Estimates, from a fitted model

# ML-estimated highest zone-centre phonon frequency [cm⁻¹]
CuIO2, 700
Bi2Fe2Yb, 220
Ge0.8Sn0.2, 280
BaKCO3F, 1400
CrMnO2, 520
Nd7ScO12, 580
Mg3TeO6, 780
AuEuC2, 1300